These calculated values have been blurred a little, so none is exact

| formula | system | method | remark | complex binding energy, Mg_Hf(0) + Mg_Hf(0) → Mg_Hf–Mg_Hf(0) [eV] |
|---|---|---|---|---|
| monoclinic HfO2 | magnesium at a hafnium site paired with substitutional magnesium on the hafnium sublattice | approximate HSE06 | the host may rearrange around Mg_Hf–Mg_Hf(0) | 0.69 |